Estimated by a model fitted to DFT

According to estimated r2SCAN+rVV10, Nb (110) grown on Sb2Te3 (0001) (remark: this method failed a lab check: work of separation) has a work of separation per unit area of 2.38 J m-2. At the estimated r2SCAN+rVV10 level, Nb2Se3 (10-1) grown on Ba3MgNb2O9 (11-20) (remark: this method failed a lab check: work of separation) shows a work of separation per unit area of 0.94 J m-2. According to estimated r2SCAN+rVV10, Ru (10-11) grown on TaTe4 (110) has a work of separation per unit area of 2.12 J m-2. According to estimated r2SCAN+rVV10, YCu5 (10-10) grown on SrV2O6 (100) (remark: this method failed a lab check: work of separation) has a work of separation per unit area of 1.56 J m-2.